A fitted model's guesses for materials that may not exist

Within ML-r2SCAN, BaNa$_{2}$O$_{3}$ [P$\bar{3}$m1] (remark: without LO-TO splitting) is found to have a top zone-centre optical mode of 680 cm^-1. Within ML-r2SCAN, ZrO5 [Cmmm] (remark: without LO-TO splitting) is found to have a top zone-centre optical mode of 1403 cm^-1. Mn$_{3}$Cu$_{4}$Ni$_{2}$O$_{10}$ [P$\bar{1}$] was studied in ML-r²SCAN+U (remark: without LO-TO splitting), where its top zone-centre optical mode equals 659 cm^-1. Within ML-r²SCAN+rVV10, Ba$_{2}$TaVS$_{6}$ [C2/m] (remark: without LO-TO splitting) is found to have a top zone-centre optical mode of 421 cm^-1.